# Estimates from a network trained on simulations for real and hypothetical materials (not first-principles results)

Task: estimate the ML-r2SCAN result for the (130) surface plane of HfTi2Ge [Cmcm, #63].
Answer: surface energy 2.00 J/m²